Surrogate-model predictions

ML-estimated HSE06 gives a complex of Pd replacing a Si atom and a Cl_i interstitial in c-Si a complex binding energy, Pd_Si(0) + Cl_i(+1) → Pd_Si–Cl_i(+1) of 0.98 eV.

surrogate HSE06 gives a nearest-neighbor pair of a tin atom occupying an aluminum site and molybdenum in place of one aluminum atom in theta-Al2O3 an equilibrium binding energy at mid-gap of -0.39 eV.

estimated HSE06 predicts that Sn occupying one Ga site paired with interstitial Li at nearest-neighbour distance in cubic GaAs has a charge-conserving binding energy for Sn_Ga(+1) + Li_i(+1) + 2 e⁻ → Sn_Ga–Li_i(0) of -0.05 eV.

ML-HSE06 predicts that Zn on Si's site next to a vacancy of Hf in zircon-type HfSiO4 has a binding energy (positive if they attract) (Zn_Si(0) + v_Hf(0) → Zn_Si–v_Hf(0)) of 1.82 eV.